Compound & Space group & Case & Theory & Remark & Result \\
\hline
rhombohedral Ba3LaAlO6 & R-3c, rhombohedral & (11-20) surface, from the bulk band edges & ML-hybrid DFT (HSE06) & - & E_vac − E_CBM -0.8 eV \\
tetragonal CaLa2Zn & P4/mmm, tetragonal & - & ML-DFT (r2SCAN) & - & average interband ε₂ between 800 and 2500 nm 39 \\
Y2Pd2Zr3 & Cmcm & - & ML-DFT (r2SCAN) & - & ε2 at 0.5 eV excluding the intraband (Drude) term 76 \\
tetragonal Ca2Co4SnAu6 & I4/mmm, tetragonal & - & ML-DFT (r2SCAN) & - & magnetic moment 0.04 μ_B/atom \\
tetragonal ScAlFeCo & P4mm, tetragonal & - & ML-DFT (r2SCAN) & - & minimum reflectance of the dip 44 % \\
P-3m1 MgI2(0001) on Fd-3m ZnAl2S4(100) & - & - & ML-r2SCAN+rVV10 with HSE06 band edges & - & conduction band discontinuity ΔEc (positive if higher in MgI2) 1.6 eV \\
cubic Nb6BGe & Pm-3, cubic & - & ML-DFT (r2SCAN) & - & L* (CIELAB colour) 81 \\
orthorhombic Sr2Rh4Sn3 & Cmce, orthorhombic & - & ML-DFT (r2SCAN) & probably metallic, and in good metals electrons carry most of the heat & amorphous limit of the lattice thermal conductivity 0.65 W/(m·K) \\